Estimates, from a fitted model

Table. ML-estimated band gap [eV].
Te0.41PbSe0.59 = 0.24
AgBa₂InTe₄ (I4̄2m) = 1.23
BiSI₀.₁Cl₀.₉ = 1.82
YbSb₂O₄ = 2.37
Cd₂In₀.₉CuBi₀.₁Se₄ = 1.09
CaS₀.₉₉Se₀.₀₁ = 4.52
LaHSe = 2.16
NaTa₃(TeO₆)₂ = 4.09